# ML estimates

nickel containing dissolved rhodium at 750 kelvin by ML-r2SCAN -> free energy of segregation to grain boundaries -0.24 eV
Cr in Ti at 550 K by ML-r2SCAN -> free energy of segregation to grain boundaries -0.18 eV